Estimated by a model fitted to DFT

Formula; Functional; Remark; Work of separation [J/m²]
orthorhombic Ta3N5(001)/orthorhombic AlGaN2(010) [wurtzite (10-10)] interface; ML-predicted r2SCAN+rVV10; -; 1.82
Cmcm BaPdS2(110) on C2/m Ga2O3(100); ML-predicted r2SCAN+rVV10; -; 0.59
Pm-3m YPt3(111) on R-3m Ba3As2O8(0001); ML-predicted r2SCAN+rVV10; this method failed a lab check: work of separation; 1.06
cubic CdS(110)/cubic ScNiSb(100) interface; ML-predicted r2SCAN+rVV10; -; 1.13
tetragonal V3B2(100)/orthorhombic KAs(001) interface; ML-predicted r2SCAN+rVV10; this method failed a lab check: work of separation; 1.69
tetragonal K2MgH4(001)/orthorhombic BaNb2O6(001) interface; ML-predicted r2SCAN+rVV10; -; 1.09
pyrochlore Gd2Ti2O7(110)/orthorhombic Sr3GeO(100) interface; ML-predicted r2SCAN+rVV10; -; 1.38
orthorhombic FeAl3Si2(001)/rhombohedral Ni3Se2(01-12) interface; ML-predicted r2SCAN+rVV10; -; 2.18
rock-salt ThP(100)/tetragonal TeO2(101) interface; ML-predicted r2SCAN+rVV10; this method failed a lab check: work of separation; 2.12
tetragonal AgGaSe2(101)/hexagonal YCuO2(11-22) interface; ML-predicted r2SCAN+rVV10; -; 1.38
MoSi2(110)/Ca(001) interface; ML-predicted r2SCAN+rVV10; this method has passed no lab check, and failed one on pairs that react; 1.95
Fm-3m TaC(100) on Amm2 KNbO3(010); ML-predicted r2SCAN+rVV10; this method failed a lab check: work of separation; 1.27
Fm-3m Rh2P(110) on P63/mmc SrAgP(10-10); ML-predicted r2SCAN+rVV10; this method failed a lab check: work of separation; 1.55
hexagonal Cd(0001)/orthorhombic W2C(010) interface; ML-predicted r2SCAN+rVV10; -; 2.32
I4/mmm TiGa3(112) on Fm-3m LuS(100); ML-predicted r2SCAN+rVV10; -; 1.93
hexagonal Ti2AlC(0001)/monoclinic Ga4GeO8(001) interface; ML-predicted r2SCAN+rVV10; this method failed a lab check: work of separation; 4.26
P4/mmm NbRu(101) on Pnma ZrGe(001); ML-predicted r2SCAN+rVV10; -; 3.39
tetragonal Hf2Si(001)/tetragonal Ti5Si4(001) interface; ML-predicted r2SCAN+rVV10; -; 4.17
bcc Mo(100)/orthorhombic Ba5Sb4(100) interface; ML-predicted r2SCAN+rVV10; this method failed a lab check: work of separation; 2.12
Cmcm La3TaO7(110) on R-3m KLaO2(0001); ML-predicted r2SCAN+rVV10; -; 0.52
hexagonal Hf5Ge3(10-10)/tetragonal Sr2TiO4(001) interface; ML-predicted r2SCAN+rVV10; this method failed a lab check: work of separation; 1.99
hcp Er(10-10)/B2 VTc(111) interface; ML-predicted r2SCAN+rVV10; -; 3.84
L12 ScRh3(111)/orthorhombic RuSb2(101) interface; ML-predicted r2SCAN+rVV10; this method failed a lab check: work of separation; 3.06
CoSi(001)/CuZn(110) interface; ML-predicted r2SCAN+rVV10; this method has passed no lab check, and failed one on pairs that react; 2.99